compound	symmetry	theory	B0 [GPa]
Cu2Zn2MnSnO6	Pm	ML-r2SCAN+U	133